ML estimates for possibly hypothetical materials:

ML-r2SCAN meta-GGA run on NaIO2F2 (space group Cmcm) finished: enthalpy of formation = -1.52 eV/atom
ML-r²SCAN+U+rVV10 run on MnAg6F12 (space group R-3) finished: intraband plasma frequency = 0.63 eV
ML-r2SCAN meta-GGA run on Ta3CSb (space group Cmcm) finished: bulk modulus B = 193 GPa
ML-r²SCAN+rVV10 run on amorphous 55Nb2O5–45Al2O3 (mol%) (remark: a learned potential made the glass) finished: Young's modulus (Y) = 96 GPa
ML-r2SCAN meta-GGA run on Al15B5Sb4 (space group P-62m), (11-20) face finished: surface energy per unit area = 0.83 J m-2
ML-r2SCAN meta-GGA run on Tb4MgIr (space group F-43m), neutral Mg vacancy, Mg-rich finished: formation enthalpy = 1.67 eV
ML-r²SCAN+rVV10 run on K3Na2CoTe2S2 (space group P1) finished: bulk modulus B = 21.2 GPa
ML-r2SCAN meta-GGA run on crystalline AuTi deposited on a-HfO2 (remark: a learned potential made the glass; this method failed a lab check) finished: effective work function = 3.88 eV
ML-r2SCAN meta-GGA run on Be13BCl5F24 (space group Cm) (remark: without LO-TO splitting) finished: highest phonon wavenumber at q = 0 (without LO–TO splitting) = 1251 cm⁻¹
ML-r²SCAN+rVV10 with HSE06 band edges run on P63/mmc Ti2AlC(0001) deposited on P-3m1 HfS2(0001) (remark: this method failed a lab check) finished: Schottky barrier height for electrons = 0.20 eV
ML-r2SCAN meta-GGA run on Ta4SiP (space group P4/mcc), V_P×, in the phosphorus-rich limit finished: formation enthalpy = 2.90 eV
ML-r²SCAN+rVV10 run on CoSi2(111)/ML ZrS3 finished: energy per unit area to separate the interface into unrelaxed slabs = 0.32 J m-2
ML-HSE06 hybrid DFT run on TiLi2BaS4 (space group I222) finished: estimated E_g = 2.56 eV
ML-r²SCAN+rVV10 run on Bi2O2(MoO3) (space group P1) finished: enthalpy of formation = -1.66 eV/atom
ML-r2SCAN meta-GGA run on GaBiCl6 (space group R3) finished: bulk modulus B = 8.0 GPa
ML-r²SCAN with hybrid band edges run on amorphous Al0.9Ta0.1O1.6 on GaSb (remark: a learned potential made the glass; this method failed a lab check) finished: CBO (Al0.9Ta0.1O1.6 relative to GaSb) = 2.45 eV